Estimated by a model fitted to DFT

Compound & Theory & Remark & Result \\
\hline
P6$_{3}$/mmc Cr$_{2}$AlC(0001) on top of Cmcm ScGe(001) & ML-estimated r2SCAN+rVV10 & - & interface separation energy 3.39 J m-2 \\
Pmn21 WTe2(001) on P42/mnm MoO2(100) & ML-estimated r2SCAN+rVV10 & - & interface separation energy 0.33 J m-2 \\
Pm$\bar{3}$m FeNi$_{3}$(100) on top of Pnma SrNbO$_{3}$(010) & ML-estimated r2SCAN+rVV10 & - & interface separation energy 3.03 J m-2 \\
Pnma CaH$_{2}$(011) on top of P4/nmm TmOI(001) & ML-estimated r2SCAN+rVV10 & - & interface separation energy 0.22 J m-2 \\
Ce(001) in contact with Mo-terminated A15-structured Mo$_{3}$Si(001) & ML-estimated r2SCAN+rVV10 & this method has passed no lab check, and failed one on pairs that react & work of interfacial separation per unit area 3.45 J m-2 \\
Fd-3m YRh2(100) on Fm-3m NaCl(100) & ML-estimated r2SCAN+rVV10 & this method failed a lab check: work of separation & interface separation energy 0.64 J m-2 \\
R$\bar{3}$m PtCoO$_{2}$(0001) on top of R$\bar{3}$c GaF$_{3}$(0001) & ML-estimated r2SCAN+rVV10 & this method failed a lab check: work of separation & interface separation energy 2.43 J m-2 \\
P6$_{3}$/mcm Hf$_{5}$Ge$_{3}$(0001) on top of Pm$\bar{3}$m YbPd(111) & ML-estimated r2SCAN+rVV10 & - & interface separation energy 3.79 J m-2 \\
P4/nmm LaCuOSe(102) on top of P$\bar{4}$3m Cu$_{3}$TaTe$_{4}$(110) & ML-estimated r2SCAN+rVV10 & - & interface separation energy 0.58 J m-2 \\
R$\bar{3}$m Cs$_{2}$O(0001) on top of Immm K$_{2}$PtS$_{2}$(011) & ML-estimated r2SCAN+rVV10 & - & interface separation energy 0.23 J m-2 \\
P6/mmm LaCu$_{2}$(10$\bar{1}$1) on top of P$\bar{4}$m2 AlGaAs$_{2}$(100) [zincblende (110)] & ML-estimated r2SCAN+rVV10 & this method failed a lab check: work of separation & interface separation energy 1.55 J m-2 \\
Pm$\bar{3}$m ScPt(110) on top of P2$_{1}$3 RuSi(110) & ML-estimated r2SCAN+rVV10 & this method failed a lab check: work of separation & interface separation energy 3.68 J m-2 \\
P63/mmc Zr(10-10) on P63/mmc Ho(0001) & ML-estimated r2SCAN+rVV10 & - & interface separation energy 2.88 J m-2 \\
P$\bar{6}$m2 WN(0001) on top of P2$_{1}$ HfZrO$_{4}$(10$\bar{2}$) [ferroelectric hafnia (210)] & ML-estimated r2SCAN+rVV10 & this method failed a lab check: work of separation & interface separation energy 2.02 J m-2 \\
Cmc2$_{1}$ BaZnF$_{4}$(010) on top of Immm CsS(101) & ML-estimated r2SCAN+rVV10 & - & interface separation energy 0.35 J m-2 \\
P42/mnm SnO2(101) on Pnma Sr2Sn(100) & ML-estimated r2SCAN+rVV10 & - & interface separation energy 2.06 J m-2 \\
Fm$\bar{3}$m SrS(100) on top of P6$_{3}$/mmc K$_{3}$As(0001) & ML-estimated r2SCAN+rVV10 & - & interface separation energy 0.29 J m-2 \\
Pm$\bar{3}$m TiRu(111) on top of P6$_{3}$/mmc TaS$_{2}$(0001) & ML-estimated r2SCAN+rVV10 & - & interface separation energy 2.66 J m-2 \\
P4/nmm PaAs2(001) on Pmmn CuTe(001) & ML-estimated r2SCAN+rVV10 & - & interface separation energy 0.6 J m-2 \\
R-3m B13C2(0001) on Pm-3m ScAl3(111) & ML-estimated r2SCAN+rVV10 & - & interface separation energy 3.51 J m-2 \\
P6/mmm FeSn(10$\bar{1}$0) on top of F$\bar{4}$3m CdTe(111)A & ML-estimated r2SCAN+rVV10 & this method failed a lab check: work of separation & interface separation energy 0.77 J m-2 \\
Fm$\bar{3}$m CdF$_{2}$(111) on top of R$\bar{3}$m NaTmS$_{2}$(0001) & ML-estimated r2SCAN+rVV10 & - & interface separation energy 0.76 J m-2 \\
P$\bar{6}$2m Pd$_{2}$Si(11$\bar{2}$1) on top of Pm$\bar{3}$m Fe$_{4}$N(111) & ML-estimated r2SCAN+rVV10 & - & interface separation energy 3.7 J m-2 \\
Fm$\bar{3}$m NdSe(100) on top of Cmcm YGe(001) & ML-estimated r2SCAN+rVV10 & - & interface separation energy 1.12 J m-2 \\